Surrogate-model predictions

When the Cu3Sn(001)/SrSe(100) interface is calculated with ML-predicted r2SCAN+rVV10 (remark: this method failed a lab check: work of separation), the work of separation is 0.7 J/m².

We ran ML-predicted r2SCAN+rVV10 on P-31m Ta2N(11-2-1) on I-42m Cu2ZnSiTe4(110) (remark: this method failed a lab check: work of separation) and found that its work of separation is 1.65 J/m².